Surrogate-model predictions

ML-estimated HSE06 predicts that a nearest-neighbor pair of an extra, interstitial O atom and Li replacing a Hf atom in monoclinic HfO2 (P21/c) has an energy released by the reaction Li_Hf(0) + O_i(+1) → Li_Hf–O_i(+1) of 1.94 eV. surrogate HSE06 predicts that a Ge vacancy beside a Bi atom occupying a Ge site in diamond-cubic Ge has a binding energy of the complex formed via Bi_Ge(+1) + v_Ge(-1) → Bi_Ge–v_Ge(0) of 1.33 eV. ML-HSE06 gives C in place of one Ga atom paired with Na on the Ga site in hexagonal GaN (remark: shallow levels aren't counted) a +2/+1 transition level relative to the CBM (downward) of 3.18 eV. ML-predicted DFT-HSE06 predicts that vanadium incorporated on the carbon sublattice paired with zirconium incorporated on the silicon sublattice in 4H-SiC has a complex binding energy (> 0 is attractive) for Fermi energy at the valence band edge of 0.74 eV. ML-estimated HSE06 predicts that interstitial Co next to interstitial Si in silicon has a binding energy of the complex formed via Co_i(0) + Si_i(0) → Co_i–Si_i(0) of 1.56 eV. surrogate HSE06 gives the Ga_C-Ge_C pair in C (Fd-3m) (remark: shallow levels aren't counted) a transition level above valence band (0/-1) of 2.81 eV. ML-estimated HSE06 gives a nearest-neighbor pair of a Ni atom at an interstitial site and a V_W vacancy in tungstenite (WS2) (P63/mmc) a binding energy of the pair in charge state -2 of 1.82 eV. estimated r2SCAN predicts that Cr on interstitial sites [+2] in SnO2 (P42/mnm) (rutile) has an activation energy for migration of 0.91 eV.